Estimates for ideal, clean interfaces

1. I4₁md niobium arsenide (101) on a P-3m1 palladium thiophosphate (0001) substrate: ML-estimated r2SCAN+rVV10 (remark: this method failed a lab check: work of separation) work of separation 1.73 J/m²
2. C2/c SrGa₄O₇(100) on a P6₃/mmc tungsten disulfide (0001) substrate: ML-estimated r2SCAN+rVV10 work of separation 0.32 J/m²